TlUO3Cl in #11
functional: ML-DFT-r2SCAN
electronic contribution to the dielectric constant: 4.27